Estimates, from a fitted model

Columns: ML-estimated band gap [electron-volts]; ML-estimated coefficient of thermal conductivity [W/(m K)]; ML-estimated enthalpy of formation [eV atom⁻¹]
CaKAsSe4 is 1.94 1.06 -0.99
BaFe1.78In0.01Se3 is 0.20 1.38 -1.07
AgGaSiO4 is 4.04 2.01 -2.18
RbAlSn2S6 is 2.71 0.93 -0.95
Cu2Sn0.58Si0.42S3 is 1.42 1.65 -0.48
Zn0.55S0.6Ga0.4As0.45 is 2.16 5.7 -0.73
AuIn5S8 is 1.63 2.16 -0.65
KEuI3 is 2.69 0.72 -1.81